Surrogate-model predictions

Im-3m Nb(110) on Fddd RuAl2(111)
functional: surrogate r²SCAN+rVV10
remark: this method failed a lab check: work of separation
work of separation: 3.14 J/m^2

tungsten(100) [Im$\bar{3}$m]/Ag$_{2}$BaGeS$_{4}$(110) [I$\bar{4}$2m]
functional: surrogate r²SCAN+rVV10
remark: this method failed a lab check: work of separation
work of separation: 2.57 J/m^2

cobalt(II) oxide (100) [Fm$\bar{3}$m]/SiC$_{2}$N$_{4}$(100) [Pn$\bar{3}$m]
functional: surrogate r²SCAN+rVV10
work of separation: 1.24 J/m^2

I41/amd YPO4(100) on F-43m YNiSb(110)
functional: surrogate r²SCAN+rVV10
work of separation: 1.57 J/m^2

iridium oxide (110) [P4$_{2}$/mnm]/ScPd$_{3}$(100) [Pm$\bar{3}$m]
functional: surrogate r²SCAN+rVV10
work of separation: 3.82 J/m^2

cobalt monoboride (210) [Pnma]/ditantalum silicide (211) [I4/mcm]
functional: surrogate r²SCAN+rVV10
work of separation: 4.29 J/m^2

nickel monoaluminide (110) on a baddeleyite-type zirconia(001) substrate
functional: surrogate r²SCAN+rVV10
remark: this method failed a lab check: a work of adhesion's change between two substrates
work of separation: 1.26 J/m^2

alumina(0001) [R$\bar{3}$c]/sodium sulfide (111) [Fm$\bar{3}$m]
functional: surrogate r²SCAN+rVV10
work of separation: 2.12 J/m^2

gallium germanium telluride (0001) [R$\bar{3}$m]/magnesium antimonide (10$\bar{1}$1) [P$\bar{3}$m1]
functional: surrogate r²SCAN+rVV10
work of separation: 0.26 J/m^2

beryllium oxide (0001)A [P6$_{3}$mc]/barium nickelate (10$\bar{1}$0) [P6$_{3}$/mmc]
functional: surrogate r²SCAN+rVV10
work of separation: 1.09 J/m^2

P3121 GaAsO4(01-12) on R-3c GaF3(10-14)
functional: surrogate r²SCAN+rVV10
work of separation: 1.16 J/m^2

boron(01$\bar{1}$2) [R$\bar{3}$m]/barium nickelate (11$\bar{2}$0) [P6$_{3}$/mmc]
functional: surrogate r²SCAN+rVV10
work of separation: 2.79 J/m^2

I4/mmm WSi2(110) on I4/mmm Y2BiO2(103)
functional: surrogate r²SCAN+rVV10
work of separation: 1.71 J/m^2

scandium vanadate (100) [I4$_{1}$/amd]/tin telluride (110) [Fm$\bar{3}$m]
functional: surrogate r²SCAN+rVV10
work of separation: 0.53 J/m^2

copper(II) sulfide (0001) [P6$_{3}$/mmc]/gallium phosphide (111)A [F$\bar{4}$3m]
functional: surrogate r²SCAN+rVV10
remark: this method failed a lab check: work of separation
work of separation: 1.15 J/m^2

MgCu$_{2}$(111) [Fd$\bar{3}$m]/NdCd(111) [Pm$\bar{3}$m]
functional: surrogate r²SCAN+rVV10
work of separation: 2.35 J/m^2

scandium monotelluride (10$\bar{1}$1) [P6$_{3}$/mmc]/zirconium dihydride (112) [I4/mmm]
functional: surrogate r²SCAN+rVV10
work of separation: 1.61 J/m^2

titanium carbide (100) [Fm$\bar{3}$m]/Pd$_{3}$Sn(110) [Pm$\bar{3}$m]
functional: surrogate r²SCAN+rVV10
work of separation: 2.38 J/m^2

P63/mmc Ta4AlC3(0001) on Cmcm ZrGe2(010)
functional: surrogate r²SCAN+rVV10
work of separation: 4.46 J/m^2

Ni(111) on O-ended PtCoO2(0001) (delafossite structure)
functional: surrogate r²SCAN+rVV10
remark: this method has passed no lab check, and failed one on pairs that react
work of separation: 3.73 J/m^2

tungsten ditelluride (001) [Pmn2$_{1}$]/magnesium diboride (10$\bar{1}$0) [P6/mmm]
functional: surrogate r²SCAN+rVV10
work of separation: 1.2 J/m^2

ditantalum boride (001) [I4/mcm]/yttrium monoselenide (100) [Fm$\bar{3}$m]
functional: surrogate r²SCAN+rVV10
work of separation: 2.11 J/m^2

P2/c ScNbO4(010) on I-42d CuBS2(101)
functional: surrogate r²SCAN+rVV10
work of separation: 0.86 J/m^2

I4/mmm ZrAl3(001) on P6/mmm CoSn(10-10)
functional: surrogate r²SCAN+rVV10
work of separation: 2.95 J/m^2

cadmium(0001) on a Mg-terminated potassium magnesium fluoride (001) substrate
functional: surrogate r²SCAN+rVV10
remark: this method failed a lab check: a work of adhesion's change between two substrates
work of separation: 0.3 J/m^2

Fm-3m Ca(100) on I4mm BaSrTi2O6(110) [perovskite (100)]
functional: surrogate r²SCAN+rVV10
remark: this method failed a lab check: work of separation
work of separation: 2.83 J/m^2

nickel(111) on an Al-terminated Ta$_{2}$AlC(0001) substrate
functional: surrogate r²SCAN+rVV10
remark: this method has passed no lab check, and failed one on pairs that react
work of separation: 4.49 J/m^2

zirconium(10$\bar{1}$1) [P6$_{3}$/mmc]/PdHg(101) [P4/mmm]
functional: surrogate r²SCAN+rVV10
work of separation: 3.15 J/m^2

Pnnm Zr2Se(010) on Fm-3m GeTe(111)
functional: surrogate r²SCAN+rVV10
remark: this method failed a lab check: work of separation
work of separation: 1.9 J/m^2

Cmc21 MoP2(010) on Pm-3n Mo3Ge(100)
functional: surrogate r²SCAN+rVV10
work of separation: 3.39 J/m^2

YGa$_{2}$(10$\bar{1}$1) [P6/mmm]/zirconium monotelluride (10$\bar{1}$1) [P$\bar{6}$m2]
functional: surrogate r²SCAN+rVV10
work of separation: 1.89 J/m^2

NbAu$_{2}$(10$\bar{1}$1) [P6/mmm]/potassium hexachlorostannate (110) [Fm$\bar{3}$m]
functional: surrogate r²SCAN+rVV10
remark: this method failed a lab check: work of separation
work of separation: 1.07 J/m^2